Compound	Space group	System	Functional	Result
Ba2AgAu2	Immm	(121) surface	ML-r2SCAN	vacuum work function 2.5 eV
Cd(0001) on Li2O(111) (antifluorite structure)	-	-	ML-r2SCAN+rVV10 with HSE06 band edges	electron injection barrier 4.7 eV
N$_2$SrZr	R$\bar{3}$m	-	ML-HSE06	high-frequency dielectric constant 7.9
TiZn$_3$ deposited on InAlP$_2$ (001)	-	-	ML-r2SCAN	interfacial energy σ 0.3 J m⁻²